Machine-learning estimates for real and hypothetical materials:

BaGd2S4 (space group Pnma), T = 300 K by ML-r²SCAN => κ_lat without phonon-isotope scattering 2.9 W/(m K)
Cu2MnSnS4 (space group P-31c), T = 300 K by ML-r²SCAN => κ_lat without phonon-isotope scattering 4 W/(m K)
La2O3 (space group P-3m1), at 300 K by ML-r²SCAN => κ_lat without phonon-isotope scattering 4 W/(m K)
La6ZnCd2Se4S8 (space group Fd-3m), T = 300 K by ML-r2SCAN+rVV10 => κ_lat without phonon-isotope scattering 1.6 W/(m K)
BaPbTi2O6 (space group R3m), T = 300 K by ML-r²SCAN => κ_lat without phonon-isotope scattering 2.7 W/(m K)
ordered GeSe1.5S0.5 (space group I212121), T = 300 K by ML-r2SCAN+rVV10 => κ_lat without phonon-isotope scattering 4 W/(m K)
Cs2GaP3O10 (space group P21/c), T = 300 K by ML-r²SCAN => κ_lat without phonon-isotope scattering 0.8 W/(m K)
YMgAlGeO6 (space group Ibca) by ML-r2SCAN+rVV10 => mean κ_lat at 300 K with no phonon–isotope scattering (r2SCAN phonon BTE) 7 W/(m K)
ZnBeGe2N4 (space group I-4) by ML-r²SCAN => mean κ_lat at 300 K with no phonon–isotope scattering (r2SCAN phonon BTE) 61 W/(m K)
Ga2SeO6 (space group Pnnm), temperature: 300 by ML-r²SCAN => mean κ_lat at 300 K with no phonon–isotope scattering (r2SCAN phonon BTE) 14 W/(m K)
MgSnAs2 (space group I-42d) by ML-r2SCAN+rVV10 => mean κ_lat at 300 K with no phonon–isotope scattering (r2SCAN phonon BTE) 14 W/(m K)
ZnHg2As2P4 (space group P3), temperature: 300 by ML-r2SCAN+rVV10 => mean κ_lat at 300 K with no phonon–isotope scattering (r2SCAN phonon BTE) 1.0 W/(m K)